Estimates for ideal, clean interfaces

1. film of tetragonal Hf<sub>2</sub>Si (211) on rhombohedral NaInSe<sub>2</sub> (10-14): ML-predicted r2SCAN+rVV10 (remark: this method failed a lab check: work of separation) work of separation 1.7 J/m²
2. film of orthorhombic Ag<sub>2</sub>BaSnS<sub>4</sub> (001) on trigonal CaMg<sub>2</sub>N<sub>2</sub> (10-11): ML-predicted r2SCAN+rVV10 work of separation 0.62 J/m²